Neither calculated nor measured, every value below is a machine-learned model's estimate of what the named method would find. Some random noise has been added.

Surrogate DFT-HSE06 predicts the binding energy (positive if they attract) (between neutral defects) for Se on N's site next to interstitial O in BN (F-43m) to be 3.27 eV.
Method: surrogate DFT-HSE06; property: pairing energy (isolated neutral defects minus neutral pair, positive if bound); structure: MoS₂ monolayer in which the Mo vacancy has captured the Na adatom; value: 2.0 eV.
We report the surrogate DFT-HSE06 neutral complex binding energy for the nearest-neighbour pair of a single Zn atom replacing W and an added Ru atom on top of the layer in WS₂ monolayer as about 3.9 eV.
What does surrogate DFT-HSE06 give for the complex binding energy (positive means attraction) for neutral pair from neutral constituents of a copper–hydrogen defect pair (Cu_i–H_i) in corundum (alumina)? about 0.5 eV.
For the P_{O}–Sᵢ center in rutile titanium dioxide (P4₂/mnm), the surrogate DFT-HSE06 binding energy (positive if they attract) (between neutral defects) is 3.0 eV.
In surrogate DFT-HSE06, the binding energy E$_b$ (> 0 is attractive) for neutral pair from neutral constituents associated with a complex of substitutional Te on the Se site and a N interstitial defect in ZnSe is about 0.7 eV.
When the complex formed by Mo in an interstitial position and Ru in an interstitial position in zinc-blende indium phosphide (F4̄3m, No. 216) is treated with surrogate DFT-HSE06, the E_b (> 0 is attractive) for neutral defects is 2.0 eV.
Applied to an antimony atom occupying a tungsten lattice site adjacent to interstitial nitrogen (Sb_W–N_i) in tungstenite (WS2) (P63/mmc), surrogate DFT-HSE06 gives the binding energy (positive if they attract) (between neutral defects) as 1.3 eV.
The surrogate DFT-HSE06 number for the pair binding energy for neutral pair from neutral constituents (isolated defects minus complex) of Ga on Sn's site next to interstitial Fe in alpha-SnO (P4/nmm) is 1.35 eV.
For the W_i-Zn_i associate in bixbyite indium(III) oxide, surrogate DFT-HSE06 gives the binding energy (positive if they attract) (between neutral defects) as about 0.20 eV.
What does surrogate DFT-HSE06 give for the pairing energy (> 0 is attractive) for neutral pair from neutral constituents of the V_Zr–Sr_Si center in zirconium orthosilicate (I41/amd)? about 3.3 eV.
As for interstitial Ag next to interstitial F in ZrSiO4 (I41/amd), the pair binding energy for neutral defects (isolated defects minus complex) with surrogate DFT-HSE06 comes out at about 4.80 eV.
For the Cr adatom immediately neighbouring As substituting for S in MoS₂ monolayer (remark: all defects neutral), the defect-defect binding energy at the surrogate DFT-HSE06 level of theory is 2.02 eV.
Evaluating the E_bind for neutral pair from neutral constituents (positive if bound) for the silicon–titanium complex (Si_O–Ti_Y) in cubic Y2O3 (#206) with surrogate DFT-HSE06 gives about 3.78 eV.
